A fitted model's guesses for known or invented materials:

* PtP2S6 [C2, no. 5], (001)-oriented surface, from the bulk band edges: ML-HSE06 hybrid DFT valence band maximum below the vacuum level 6.56 eV
* KIn4Br5 [I4/m, no. 87]: ML-HSE06 hybrid DFT estimated Eg 2.17 eV
* film of triclinic Ca2V2O7 (001) on tetragonal Bi2OS2 (001): ML-r²SCAN+rVV10 with HSE06 band edges hole barrier from Ca2V2O7 into Bi2OS2 -2.67 eV
* SrHfN2 [P4/nmm, no. 129]: ML-evGW0 estimated Eg 2.94 eV
* amorphous Cu70Al30 oxide: ML-r2SCAN meta-GGA (remark: a learned potential made the glass) static k value 11.5
* film of orthorhombic CsO (011) on tetragonal CuGaSe2 (101): ML-r²SCAN+rVV10 with HSE06 band edges hole barrier from CsO into CuGaSe2 0.64 eV
* In3PaAu2Te6 [C2/m, no. 12]: ML-r²SCAN+rVV10 hole effective mass 0.39 m0
* β-Ga2O3/β-Al0.25Ga1.75O3 heterostructure, coherently strained to (−201)-oriented β-Al1.25In0.25Ga0.5O3: an ML model of a dielectric-dependent hybrid+SOC (remark: this method failed a lab check) electron barrier from β-Ga2O3 into β-Al0.25Ga1.75O3 0.18 eV
* ordered In0.4Al0.6As [Imm2, no. 44]: ML-r2SCAN meta-GGA (remark: without LO-TO splitting) highest Γ-point phonon frequency 367 1/cm
* AuFeO2 [R-3m, no. 166]: ML-HSE06 hybrid DFT electronic part of the relative permittivity (εel) 8.4
* interface between a-Hf0.7Si0.3O1.45N0.36 and 4H-SiC: ML-r²SCAN with hybrid band edges (remark: a learned potential made the glass; this method failed a lab check) electron barrier from 4H-SiC into Hf0.7Si0.3O1.45N0.36 0.95 eV
* V4Mn2C5 [C2/m, no. 12], (11-2)-oriented surface: ML-r2SCAN meta-GGA E_surf 1.63 J m-2
* BeGeP2 [P-4m2, no. 115], (113)-oriented surface, from the bulk band edges: ML-r2SCAN meta-GGA valence band maximum below the vacuum level 5.45 eV
* La(SH)3 [P63/m, no. 176], T/K = 300: ML-r²SCAN+rVV10 κL (isotopically pure) 1.98 W/mK
* NaCaMgSiN3 [C2/m, no. 12]: ML-r2SCAN meta-GGA electron effective mass 0.47 m0
* interface between a-Si3N4 and 4H-SiC: ML-r²SCAN with hybrid band edges (remark: a learned potential made the glass; this method failed a lab check) electron barrier from 4H-SiC into Si3N4 1.37 eV
* BaPr2CuS5 [P4/mbm, no. 127]: ML-r²SCAN+rVV10 shear modulus of elasticity 32.2 GPa
* Ba3MgNb2O9 [P-3m1], (01-12) surface: ML-r2SCAN meta-GGA E_surf 0.99 J m-2
* Ca2Pd5Ga5 [Pmmm, no. 47]: ML-r2SCAN meta-GGA estimated Eg 0.00 eV
* trigonal Ag2F (10-10) on a monoclinic Ag2SiS3 (001) substrate: ML-r²SCAN+rVV10 (remark: this method failed a lab check) work of separation (WoS) 0.86 J m-2
* Y impurity in Ir at T = 900 K: ML-r2SCAN meta-GGA free energy of solute segregation to grain boundaries -1.43 eV
* film of orthorhombic BaSiN2 (010) on rhombohedral RbErS2 (0001), lattice match 2: ML-r²SCAN+rVV10 with HSE06 band edges (remark: 4f levels left out) hole barrier from BaSiN2 into RbErS2 0.86 eV
* HfBiS [Immm, no. 71], (011)-oriented surface: ML-r²SCAN+rVV10 WF 4.45 eV
* BaMgGe3O8 [Pmm2, no. 25], (010)-oriented surface, from the bulk band edges: ML-r²SCAN+rVV10 valence band maximum below the vacuum level 7.23 eV